- ScCu2Ga/Si(111) metal-semiconductor junction, with segregated Li: ML-r2SCAN with HSE06 band edges (remark: this method failed a lab check) φ_Bn 0.25 eV
- RhTe2/β-Ga2O3(001) metal-semiconductor junction: ML-r2SCAN with HSE06 band edges (remark: this method failed a lab check) φ_Bn 1.25 eV
- Er5Ga3/GaN(000-1) metal-semiconductor junction: ML-r2SCAN with HSE06 band edges (remark: this method failed a lab check; 4f levels left out) φ_Bn 0.37 eV
- La3Se4 on 4H-SiC(000-1): ML-r2SCAN with HSE06 band edges (remark: this method failed a lab check) φ_Bn 2.32 eV
- RhO2/SiGe(110) metal-semiconductor junction: ML-r2SCAN with HSE06 band edges (remark: this method failed a lab check) φ_Bn 0.71 eV
- WIr/InP(001) metal-semiconductor junction: ML-r2SCAN with HSE06 band edges (remark: this method failed a lab check) φ_Bn 0.41 eV
- HfZn2 on β-Ga2O3(001): ML-r2SCAN with HSE06 band edges (remark: this method failed a lab check) φ_Bn -0.03 eV
- VP4/β-Ga2O3(100) metal-semiconductor junction: ML-r2SCAN with HSE06 band edges (remark: this method failed a lab check) φ_Bn 0.93 eV
- ScAg/Ge(111) metal-semiconductor junction: ML-r2SCAN with HSE06 band edges (remark: this method failed a lab check) φ_Bn 0.31 eV
- OsO2/SiGe(001) metal-semiconductor junction: ML-r2SCAN with HSE06 band edges (remark: this method failed a lab check) φ_Bn 0.67 eV
- Ti3Pd5 on AlGaSb2(110): ML-r2SCAN with HSE06 band edges (remark: this method failed a lab check) φ_Bn 0.42 eV
- ZrPd3/diamond(110) metal-semiconductor junction: ML-r2SCAN with HSE06 band edges (remark: this method failed a lab check) φ_Bn 4.24 eV
- ScGa/AlGaN2(000-1) metal-semiconductor junction: ML-r2SCAN with HSE06 band edges (remark: this method failed a lab check) φ_Bn 1.68 eV
- MgRh on CdSe(000-1): ML-r2SCAN with HSE06 band edges (remark: this method failed a lab check) φ_Bn 0.03 eV
- NiSi2/β-Ga2O3(001) metal-semiconductor junction: ML-r2SCAN with HSE06 band edges (remark: this method failed a lab check) φ_Bn 0.42 eV
- MgEr/AlN(0001) metal-semiconductor junction: ML-r2SCAN with HSE06 band edges (remark: this method failed a lab check; 4f levels left out) φ_Bn 2.55 eV
- TiNi2Ga on Si(111), with segregated Sn: ML-r2SCAN with HSE06 band edges (remark: this method failed a lab check) φ_Bn 0.36 eV
- LaOs2/InP(001) metal-semiconductor junction: ML-r2SCAN with HSE06 band edges (remark: this method failed a lab check) φ_Bn 0.03 eV
- VNi2Ga/3C-SiC(110) metal-semiconductor junction: ML-r2SCAN with HSE06 band edges (remark: this method failed a lab check) φ_Bn 0.55 eV
- NbCo2Ga/AlSb(001) metal-semiconductor junction: ML-r2SCAN with HSE06 band edges (remark: this method failed a lab check) φ_Bn 0.95 eV
- YGa/InGaP2(001) metal-semiconductor junction: ML-r2SCAN with HSE06 band edges (remark: this method failed a lab check) φ_Bn 0.57 eV
- Ag3In/c-BN(001) metal-semiconductor junction: ML-r2SCAN with HSE06 band edges (remark: this method failed a lab check) φ_Bn 3.17 eV
- NbPt2/H-terminated diamond(001) metal-semiconductor junction: ML-r2SCAN with HSE06 band edges (remark: this method failed a lab check) φ_Bn 4.86 eV
- V2AlC/AlAs(110) metal-semiconductor junction: ML-r2SCAN with HSE06 band edges (remark: this method failed a lab check) φ_Bn 0.59 eV
- VSi2/6H-SiC(000-1) metal-semiconductor junction: ML-r2SCAN with HSE06 band edges (remark: this method failed a lab check) φ_Bn 1.32 eV
- Cu2Sb/c-BN(110) metal-semiconductor junction: ML-r2SCAN with HSE06 band edges (remark: this method failed a lab check) φ_Bn 2.54 eV
- NiP3 on InAlP2(001): ML-r2SCAN with HSE06 band edges (remark: this method failed a lab check) φ_Bn 1.10 eV
- VRh/diamond(001) metal-semiconductor junction: ML-r2SCAN with HSE06 band edges (remark: this method failed a lab check) φ_Bn 3.98 eV
- IrGa/AlGaN2(10-10) metal-semiconductor junction: ML-r2SCAN with HSE06 band edges (remark: this method failed a lab check) φ_Bn 1.89 eV
- TiGa3/BeTe(001) metal-semiconductor junction: ML-r2SCAN with HSE06 band edges (remark: this method failed a lab check) φ_Bn 1.66 eV
- CaAu5 on Si(111), with segregated Ga: ML-r2SCAN with HSE06 band edges (remark: this method failed a lab check) φ_Bn 0.67 eV
- Hf5Ga3/AlN(0001) metal-semiconductor junction: ML-r2SCAN with HSE06 band edges (remark: this method failed a lab check) φ_Bn 2.21 eV